Predictions of a model fitted to DFT for real and hypothetical materials

With ML-r2SCAN meta-GGA, we obtain for TlHPO₃ [P2₁/c] a cohesive energy (E_coh) of 4.38 eV/atom.
With ML-r2SCAN meta-GGA, we obtain for Sr2CaSc2Si3O12 [C2/c] a cohesive energy (E_coh) of 6.53 eV/atom.